Estimated by a model fitted to DFT

formula, space group, system, functional, remark, (4−/3−) CTL above the VBM [eV]
monoclinic hafnium dioxide, P2_1/c, vacancy on the Hf sublattice paired with an interstitial Ni atom (V_Hf–Ni_i), surrogate DFT-HSE06, shallow levels aren't counted, 4.63